{"formula": "copper rubidium sulfide (CuRbS₂)", "sg": "Pna2₁", "xc": "ML-r2SCAN + spin-orbit coupling", "conduction-band spin splitting [meV]": 0.1}
{"formula": "K₂Cu₂SeS", "sg": "Amm2", "xc": "ML-r2SCAN + spin-orbit coupling", "conduction-band spin splitting [meV]": 0.0}
{"formula": "CsAcLu₄Mo₂O₁₄", "sg": "P2₁/m", "xc": "ML-r2SCAN + spin-orbit coupling", "conduction-band spin splitting [meV]": 0.0}
{"formula": "K3Ag5Cl8", "sg": "C2/c", "xc": "ML-r2SCAN + spin-orbit coupling", "conduction-band spin splitting [meV]": 0.0}